At the ML-DFT-r2SCAN level, the (001) surface of ScRhGaGe [Pnma] shows a meta-GGA (r2SCAN) adsorption energy for *O of -1.5 eV. According to ML-HSE06 + spin-orbit coupling, Si0.75Ge0.15625S0.09375/Ge on GaAs(110) (remark: this method failed a lab check) has a ΔE_c (Ge relative to Si0.75Ge0.15625S0.09375) of 0.3 eV. According to ML-r2SCAN+rVV10, AgTe [P-421m] has an elastic shear modulus of 9 GPa. According to ML-DFT-r2SCAN, TaNbW [Fmm2] has a Drude plasma frequency of 7.6 eV. At the ML-r2SCAN and HSE06 level, RuLu3O6 [R-3, #148] shows a static dielectric constant of 13. According to ML-r2SCAN+rVV10, Bi2Cd2O4ClBr (1 0 1) [Pm, #6] has a surface energy σ of 0.6 J/m^2. According to ML-r2SCAN, without spin-orbit coupling, over all directions, Mg11ZnAs4N4 [P1] has an electron effective mass m* of 0.22 m_0. At the ML-DFT-r2SCAN level, CuPb3Zr5 (10-12) [P63/mcm, #193] shows a work function φ of 3.9 eV. At the ML-r2SCAN with HSE06 band edges level, a P substitutional on S in AgSe2InS5 [Cmc21, #36] (in the growth that favours it most) (remark: further charges may be stable) shows a ΔH_f (E_F = E_VBM + E_g/2) of 1.9 eV. At the ML-DFT-r2SCAN level, MnK3H5 (1 1 1) [I4/mcm, #140] shows an E_vac − E_VBM of 3.3 eV. According to ML-GW (G0W0@r2SCAN), GaAl(OH)2F4 [Imma] has an estimated E_g of 9.5 eV. At the ML-r2SCAN+rVV10 level, Fe(110) on a Mo-terminated A15-structured Mo3Si(001) substrate (remark: this method failed a lab check) shows a work of separation (WoS) of 4.2 J/m^2. At the ML-DFT-r2SCAN level, KCd(CO3)F [P-6m2] shows an E_form of -1.9 eV/atom. At the ML-r2SCAN with HSE06's shift level, amorphous Sb16Ge5Te67S12 (remark: a learned potential made the glass; this method failed a lab check) shows an estimated Tauc bandgap E_g of 0.6 eV. According to ML-r2SCAN+rVV10 with HSE06 band edges, a cubic VH2(111)/monoclinic HfZrO4(10-2) [ferroelectric hafnia (210)] stack (remark: this method failed a lab check) has a Schottky barrier height for electrons of 2.0 eV. At the ML-r2SCAN+rVV10 with HSE06 band edges level, orthorhombic CsS(101)/orthorhombic Ag2BaSnS4(100) shows a ΔE_v (CsS relative to Ag2BaSnS4) of 0.0 eV. According to ML-DFT-HSE06, Au8Ag9InSe3 [Cc, #9] has an estimated E_g of 0.0 eV. According to ML-DFT-r2SCAN, Zr and Mg on each other's sites in MgZrN2 [Pna21] (charge: 0) has a formation energy of a pair of neighbouring anti-site defects of 1.4 eV. At the ML-DFT-r2SCAN level, Ga2MgAg [Pmna, #53] shows a Drude plasma frequency of 6.8 eV. At the ML-r2SCAN+rVV10 level, a film of trigonal BaMg2Bi2(10-11) on orthorhombic W2C(101) (remark: this method failed a lab check) shows a work of interfacial separation of 2.1 J/m^2. At the ML-r2SCAN with hybrid band edges level, an a-Si0.9Sm0.1Te1.95/4H-SiC gate stack (remark: a learned potential made the glass; this method failed a lab check; 4f levels left out) shows a ΔE_c (Si0.9Sm0.1Te1.95 relative to 4H-SiC) of 0.7 eV. According to ML-r2SCAN+rVV10, Pd4Sb3Bi [I4/mmm] has a compression modulus of 117 GPa. At the ML-r2SCAN+rVV10 level, the Ta2PtS6 bilayer (remark: this method failed a lab check) shows an interlayer separation energy of 0.34 J/m^2. At the ML-r2SCAN+rVV10 with HSE06 band edges level, Pm-3m TiIr3(110) on P4mm BaTiO3(110), fit 2 (remark: this method failed a lab check) shows a Schottky barrier height for electrons of 0.2 eV.